ML-r2SCAN and r2SCAN+rVV10 predicts that monoclinic Bi4MnSe7 in No. 8 has an electronic polarisability of 65.0 Å³ per formula unit.